ML-HSE06 with spin-orbit coupling where it matters, over all directions gives monoclinic Ca3In2P4 (C2/c, no. 15) (carriers: electrons) an effective mass of electrons of 0.7 m_e. ML-r2SCAN+rVV10 predicts that tetragonal K2MgSiTe6 (I-42m, no. 121) has an effective mass of electrons of 0.5 m_e. ML-r²SCAN predicts that Ca3AlP3 (Pnma) has an effective mass of electrons of 0.4 m_e. ML-r2SCAN+rVV10 gives triclinic C15H13Br2NOS (P-1, no. 2) an effective mass of electrons of 6 m_e. ML-r2SCAN+rVV10 predicts that triclinic Cs3K3SnBr8 (P-1, no. 2) has an effective mass of electrons of 1.3 m_e. ML-r²SCAN gives Nd3AlCoMo3Se10S3 (P63) an effective mass of electrons of 7 m_e. ML-r²SCAN gives KLa2TaO6 (P21/c) an effective mass of electrons of 2.5 m_e. ML-r²SCAN predicts that monoclinic Ti5Os2O12 (C2/m, no. 12) has an effective mass of electrons of 3 m_e. ML-r2SCAN+rVV10 gives orthorhombic SrAl2Se4 (Cccm, no. 66) an effective mass of electrons of 0.5 m_e. ML-r2SCAN+U+rVV10 predicts that triclinic Sc6Mo9H20N5O35 (P-1, no. 2) has an effective mass of electrons of 9 m_e. ML-r²SCAN predicts that trigonal Ca2NpO6 (P-3m1, no. 164) has an effective mass of electrons of 8 m_e. ML-r2SCAN+rVV10 predicts that triclinic Se6H16Te2N2O12 (P-1, no. 2) has an effective mass of electrons of 1.8 m_e. ML-r2SCAN+rVV10 predicts that hexagonal ZnInAs7Se12 (P63/mmc, no. 194) has an effective mass of electrons of 0.26 m_e. ML-r2SCAN+rVV10 predicts that triclinic C13H17VOS (P1, no. 1) has an effective mass of electrons of 15 m_e. ML-r²SCAN gives orthorhombic Mg2Hg2TeSe3 (Pna21, no. 33) an effective mass of electrons of 0.12 m_e. ML-r2SCAN+U gives monoclinic LiUTiO5 (C2, no. 5) an effective mass of electrons of 4 m_e. ML-r2SCAN+rVV10 gives MoSeO (P63mc) an effective mass of electrons of 0.8 m_e. ML-r2SCAN, without spin-orbit coupling, over all directions predicts that rhombohedral Ag7Hf6F31 (R-3, no. 148) has an effective mass of electrons of 0.6 m_e. ML-r2SCAN+rVV10 gives monoclinic CaH4I2O10·4H2O (C2/c, no. 15) an effective mass of electrons of 0.8 m_e. ML-r2SCAN+rVV10 predicts that monoclinic N6H4Cl2 (P21/c, no. 14) has an effective mass of electrons of 3 m_e. ML-r²SCAN predicts that BaOsTeO6 (P312) has an effective mass of electrons of 7 m_e. ML-r2SCAN+rVV10 predicts that TlCl3 (C2/m) has an effective mass of electrons of 0.6 m_e. ML-r2SCAN+U predicts that monoclinic Ti2ZnFe6P2O19 (C2/c, no. 15) has an effective mass of electrons of 11 m_e. ML-r2SCAN+rVV10 gives orthorhombic CsScZnTe3 (Cmcm, no. 63) an effective mass of electrons of 0.8 m_e.